Surrogate-model predictions

ML-estimated DFT-HSE06 gives Zr at the Ti position next to Sn at the Sr position in antiferrodistortive strontium titanium trioxide a complex binding energy ((Sn_Sr–Zr_Ti)× from Sn_Sr× + Zr_Ti×, isolated defects minus complex) of -0.04 eV.

ML-DFT-HSE06 gives Si interstitial migration in monoclinic hafnium(IV) oxide (No. 14) (q=0) a migration barrier of 2.32 eV.

ML-predicted DFT-HSE06 predicts that Al on Ge's site next to P on Si's site in zinc-blende SiGe (F-43m) (an ordered alloy) has a complex binding energy (neutral pair from neutral constituents, isolated defects minus complex) of 1.78 eV.

ML-DFT-r2SCAN gives Ti interstitial migration in zinc monoselenide (ZnSe) (q=+4) a migration barrier of 1.76 eV.

surrogate DFT-r2SCAN predicts that Cl migration by the interstitial mechanism in MoS2 (P63/mmc) (bulk 2H, charge +1) has a migration barrier of 0.75 eV.

surrogate DFT-HSE06 gives Lu on Hf's site next to Ti on Hf's site in HfZrO4 (Pc) (an ordered alloy) (remark: shallow levels aren't counted) a (0/-1) charge transition level above the VBM of 0.7 eV.

ML-predicted DFT-HSE06 predicts that Li in an interstitial position next to a N vacancy in beta-trisilicon tetranitride has a complex binding energy ((V_N–Liᵢ)× from V_N′ + Liᵢ•, isolated defects minus complex) of 2.04 eV.

ML-DFT-HSE06 gives Mn in an interstitial position next to Ga at the Ge position in rutile germanium(IV) oxide (remark: shallow levels aren't counted) a (+3/+2) charge transition level above the VBM of 0.89 eV.